None of the values below was calculated or measured; each is a machine-learned estimate of what the named method would yield. Some random noise has been added.

ML-DFT-HSE06 | a pair made of a nickel interstitial and an oxygen vacancy (Ni_i–V_O) in quartz-type germanium(IV) oxide | binding energy of the complex (neutral pair from neutral constituents, energy cost of separating the pair) | about 2.79 eV
Estimated E$_{bind}$ (positive if bound) for neutral defects for Ge on Si's site next to interstitial Pd in diamond cubic Si (Fd-3m) (ML-DFT-HSE06): -0.3 eV.
The ML-DFT-HSE06 functional places the binding energy E_b (energy cost of separating the pair) for neutral pair from neutral constituents for Bi on P's site next to Ni on Ga's site in zinc-blende GaP (F-43m) at 0.53 eV.
We report the ML-r²SCAN+rVV10 relaxed separation work for the Al(111)/HfC(110) boundary decorated with an amount of C equivalent to 0.29 ML (remark: this method has passed no lab check, and failed one on pairs that react) as 3.1 J m-2.
For the interfacial dopant segregation energy for substitutional Te located at the Si(100)/HfIr3 (relaxed from COD 1522740) boundary (remark: an idealized interface), the ML-DFT-r2SCAN value is -1.6 eV.
The short answer is that the ML-DFT-HSE06 binding energy (neutral pair from neutral constituents, positive if bound) for Ge on Si's site next to Te on C's site in 3C-SiC (F-43m) is about 0.90 eV.
ML-DFT-r2SCAN minimum segregation energy (interface minus semiconductor interior, at the most favourable site) for the IrSi (MnP type)/SiGe(110) interface with substitutional P on the Si site (remark: an idealized interface): about -0.5 eV.
Result for In at a site normally held by Si at the plane of contact between Be5Au and Si(100) (remark: an idealized interface), ML-DFT-r2SCAN level, dopant segregation energy: -1.30 eV.
This section concerns Li on C's site next to interstitial Li in C (Fd-3m), whose binding energy for neutral defects (energy cost of separating the pair) in ML-DFT-HSE06 is 5.4 eV.
The ML-DFT-HSE06 prediction for the binding energy (positive if they attract) (between neutral defects) of Sb on O's site next to Sb on O's site in MgO (Fm-3m) is 2.3 eV.
In the case of the interface between Pt(001) and RuO2(100) containing 10.8 Cl atoms per square nanometre (remark: not checked against measurements), the relaxed adhesion energy (work per area to split the interface, minimized over which surface keeps the impurity) from ML-DFT-r2SCAN is 0.5 J m-2.
